crystal; space group; functional; E_form [eV atom⁻¹]
EuPtTiTe5; P-1; ML-r²SCAN; -0.87